Machine-learning estimates, not calculations

* cubic Ca(111) on orthorhombic YGe(111): estimated r²SCAN+rVV10 ideal work of separation (W_sep) 1.4 J/m²
* Fm-3m SrF2(110) on Fm-3m YN(100): estimated r²SCAN+rVV10 ideal work of separation (W_sep) 0.6 J/m²
* tetragonal InBi(001) on cubic CaO(100): estimated r²SCAN+rVV10 (remark: this method failed a lab check: work of separation) ideal work of separation (W_sep) 0.4 J/m²
* P4/mmm MnPd(001) on R-3m CdCl2(0001): estimated r²SCAN+rVV10 (remark: this method failed a lab check: work of separation) ideal work of separation (W_sep) 0.7 J/m²
* hexagonal V2AlC(0001) on trigonal Nd2O3(0001): estimated r²SCAN+rVV10 (remark: this method failed a lab check: work of separation) ideal work of separation (W_sep) 1.9 J/m²
* Pnma Ir2Si(001) on I-42d CuInTe2(110): estimated r²SCAN+rVV10 (remark: this method failed a lab check: work of separation) ideal work of separation (W_sep) 1.8 J/m²
* hexagonal Ti2GaN(0001) on cubic PdAs2(100): estimated r²SCAN+rVV10 ideal work of separation (W_sep) 3.8 J/m²
* hexagonal AlN(11-20) on orthorhombic InGaN2(010) [wurtzite (10-10)]: estimated r²SCAN+rVV10 ideal work of separation (W_sep) 2.1 J/m²